| formula | space group | theory | bulk elastic modulus [GPa] |
|---|---|---|---|
| rhombohedral Cs7AsTe2 | R-3m, no. 166 | ML-r2SCAN+rVV10 | 12 |
| cubic Sr2NiHfO6 | Fm-3m, no. 225 | ML-r2SCAN | 180 |